Surrogate-model predictions

ML-estimated HSE06 gives W on Hf's site next to interstitial Cu in HfO2 (space group Pca21) a binding energy for W_Hf[2+] + Cuᵢ[+] -> (W_Hf-Cuᵢ)[3+] (> 0 is attractive) of 0.2 eV.
ML-estimated HSE06 predicts that a complex of a copper-for-zirconium substitution and a silver-for-hafnium substitution (Cu_Zr–Ag_Hf) in HfZrO₄ (space group Pc, No. 7) (an ordered alloy) (remark: shallow levels aren't counted) has a (5-/6-) level relative to the valence band maximum of 3.6 eV.